{"formula": "rhombohedral Mn5NS4", "sg": "R-3m", "xc": "ML-r2SCAN meta-GGA", "interband part of Im ε(ω) at a photon energy of 1.25 eV": 9}
{"formula": "hexagonal Ag3Cu4Si2", "sg": "P-62m", "xc": "ML-r2SCAN meta-GGA", "interband part of Im ε(ω) at a photon energy of 1.25 eV": 31}
{"formula": "triclinic Mn4Au2SNO2", "sg": "P1", "xc": "ML-r2SCAN meta-GGA", "interband part of Im ε(ω) at a photon energy of 1.25 eV": 11}
{"formula": "hexagonal LuBiPRuN", "sg": "P63/mmc", "xc": "ML-r2SCAN meta-GGA", "interband part of Im ε(ω) at a photon energy of 1.25 eV": 19}
{"formula": "trigonal SiMgIn2Ga2", "sg": "P-3m1", "xc": "ML-r2SCAN meta-GGA", "interband part of Im ε(ω) at a photon energy of 1.25 eV": 51}
{"formula": "monoclinic PrCoAg", "sg": "C2/m", "xc": "ML-r2SCAN meta-GGA", "interband part of Im ε(ω) at a photon energy of 1.25 eV": 29}
{"formula": "hexagonal Ta4NbIr3", "sg": "P-6m2", "xc": "ML-r2SCAN meta-GGA", "interband part of Im ε(ω) at a photon energy of 1.25 eV": 29}
{"formula": "tetragonal Ti4SnSb", "sg": "I4mm", "xc": "ML-r2SCAN meta-GGA", "interband part of Im ε(ω) at a photon energy of 1.25 eV": 29}
{"formula": "Mg3LaRh2", "sg": "Amm2", "xc": "ML-r2SCAN meta-GGA", "interband part of Im ε(ω) at a photon energy of 1.25 eV": 29}
{"formula": "La3Nd3Si8Ni7Pt7", "sg": "Pmm2", "xc": "ML-r2SCAN meta-GGA", "interband part of Im ε(ω) at a photon energy of 1.25 eV": 24}
{"formula": "IrPd2Zn5", "sg": "I4/mmm", "xc": "ML-r2SCAN meta-GGA", "interband part of Im ε(ω) at a photon energy of 1.25 eV": 26}
{"formula": "CrNiLiGa", "sg": "I-4m2", "xc": "ML-r2SCAN meta-GGA", "interband part of Im ε(ω) at a photon energy of 1.25 eV": 22}
{"formula": "trigonal Y2Sc12Si7", "sg": "P-3", "xc": "ML-r2SCAN meta-GGA", "interband part of Im ε(ω) at a photon energy of 1.25 eV": 22}
{"formula": "trigonal Ba2AlCu3Sn4Pt8", "sg": "P3m1", "xc": "ML-r2SCAN meta-GGA", "interband part of Im ε(ω) at a photon energy of 1.25 eV": 22}
{"formula": "LaSc2Ag12Ru24", "sg": "I4mm", "xc": "ML-r2SCAN meta-GGA", "interband part of Im ε(ω) at a photon energy of 1.25 eV": 54}
{"formula": "orthorhombic Cu2Ag5Zn5", "sg": "Pmmm", "xc": "ML-r2SCAN meta-GGA", "interband part of Im ε(ω) at a photon energy of 1.25 eV": 10}